Properties predicted by machine learning (not simulated directly).

Within ML-r2SCANh, trirutile zinc tantalate is found to have a high-frequency relative permittivity of 4.72.
Within ML-HSE06, BaZn6PbF16 [No. 57] is found to have a high-frequency relative permittivity of 2.50.
Within ML-r2SCAN, Dy11Y5O24 [No. 1] is found to have a high-frequency relative permittivity of 3.78.
Within ML-HSE06, Ba2FeUO6 [No. 225] is found to have a high-frequency relative permittivity of 4.69.
Within ML-HSE06, MoO3 [P6322] is found to have a high-frequency relative permittivity of 6.60.
Ca6SiBi2 [No. 14] was studied in ML-HSE06, where its high-frequency relative permittivity equals 11.7.
FeC2O4·2H2O [C2/c] was studied in ML-HSE06, where its high-frequency relative permittivity equals 2.55.
Rb5Tb4Nd6O20 [No. 15] was studied in ML-r2SCAN, where its high-frequency relative permittivity equals 3.89.
ZnCuPd2O6F8 [P31] was studied in ML-HSE06, where its high-frequency relative permittivity equals 3.43.
Within ML-HSE06, on the structure from r2SCANh, Tm(OH)2Cl [No. 11] is found to have an ε_∞ (HSE06) of 3.21.
Within ML-r2SCAN and r2SCAN+rVV10, Cd2SnSe4 [No. 62] is found to have a high-frequency relative permittivity of 7.37.
Within ML-HSE06, Rb3InS3 [No. 198] is found to have a high-frequency relative permittivity of 3.44.
tricesium antimonide (Cs3Sb) [No. 194] was studied in ML-HSE06, where its high-frequency relative permittivity equals 6.36.
Within ML-HSE06, on the structure from r2SCANh, Cs3K9Rb2Cd5As5P3 [No. 72] is found to have an ε_∞ (HSE06) of 5.89.
LaBi3O6 [No. 148] was studied in ML-r2SCAN, where its high-frequency relative permittivity equals 5.13.
Within ML-r2SCAN, GaAl2(AsO4)3 [C2] is found to have a high-frequency relative permittivity of 2.58.
Pr3RuO7 [No. 38] was studied in ML-HSE06, where its high-frequency relative permittivity equals 4.93.
Ba7Mg3Se3SO22 [No. 225] was studied in ML-HSE06, where its high-frequency relative permittivity equals 3.70.
Be2SiAg2PSe7 [Amm2] was studied in ML-r2SCAN, where its optical dielectric constant calculated with r2SCAN equals 7.15.
YAgU2O8 [P-4] was studied in ML-r2SCAN, where its high-frequency relative permittivity equals 6.00.
LuFe2CrO6 [P1] was studied in ML-HSE06, where its high-frequency relative permittivity equals 5.21.
Ti16Sn8O47Te [No. 8] was studied in ML-HSE06, where its high-frequency relative permittivity equals 5.25.
Within ML-r2SCAN, Na3PSe3S [No. 161] is found to have an optical dielectric constant calculated with r2SCAN of 4.46.
Within ML-r2SCAN, Mg3MoO6 [R-3] is found to have a high-frequency relative permittivity of 4.25.
Within ML-r2SCAN+U and HSE06, Mg30ZnNiO32 [No. 123] is found to have a high-frequency relative permittivity of 3.04.
LiCa2SiN3 [No. 14] was studied in ML-r2SCAN, where its high-frequency relative permittivity equals 4.74.
Within ML-HSE06, ZnAlGaSeS3 [No. 2] is found to have a high-frequency relative permittivity of 5.04.
Sr2Ta2O7 [Cmc21] was studied in ML-HSE06, where its high-frequency relative permittivity equals 3.92.
MnAlHgTe2AsS2 [No. 1] was studied in ML-HSE06, where its high-frequency relative permittivity equals 7.99.
Within ML-HSE06, BaAgInTe2 [No. 160] is found to have a high-frequency relative permittivity of 9.2.
Ba9Sc2Si6O24 [No. 148] was studied in ML-r2SCAN, where its high-frequency relative permittivity equals 3.32.
Within ML-r2SCAN, Sr3Hf2Ti(BO3)6 [No. 2] is found to have an optical dielectric constant calculated with r2SCAN of 3.31.